Estimates, from a fitted model

Columns: ML-estimated thermal conductivity [W/(m K)]; ML-estimated linear thermal expansion coefficient [10⁻⁶/K]; ML-estimated Debye characteristic temperature [kelvins]; ML-estimated volume per atom [Å³]; ML-estimated compression modulus [GPa]
LaCoSO is 2.67 13.8 297 16.83 87
YSbSe2O is 1.65 14.6 221 22.2 60
FeAsSe₃ is 3.13 15.3 202 22.7 30.9
Bi₂Zn₂Sc is 2.67 13.4 192 25.3 51
Ag₂KI₃ is 0.187 33.9 102 36.0 13.1
Sn₃Ca₈Ge is 0.96 19.2 267 31.0 35.8
LaFe2 is 8.1 10.6 223 18.41 76
Ce3YAs3 is 1.53 12.4 240 26.6 74
cubic YSeSb [F4̄3m, no. 216] is 10.7 13.9 265 25.2 72
orthorhombic CoK₂Se₂ [Ibam, no. 72] is 1.53 25.5 184 28.9 22.9
ScPS4 is 3.30 12.7 277 22.3 27.6
Gd₂KS₅Sc is 1.38 12.8 274 24.0 56
La3Mn3FeTe3O5 is 1.80 12.6 254 18.73 70
MnP2 is 13.6 9.2 709 13.29 137
GaYSb is 15.2 14.0 263 24.2 63
Fe₅Yb₃O₁₂ is 5.2 7.7 477 11.75 155
Hg₃B₂Se₂Br₈ is 0.501 29.8 111 29.3 14.6
Cd₂Si is 7.4 16.2 273 21.9 63
Tb2Te3 is 1.06 13.3 203 30.9 54
GdO₂H is 2.90 11.8 371 11.40 104
monoclinic AgGdW₂O₈ [C2/c, no. 15] is 2.02 10.5 295 13.08 117
Nd₀.₀₁Yb₀.₉₉NbO₄ is 3.37 7.4 446 11.95 173
Ag₂NbGd₂F₁₃ is 0.81 17.4 253 13.48 57
Zn₃KAs₃H₈O₁₅ is 1.55 16.3 358 11.16 44.6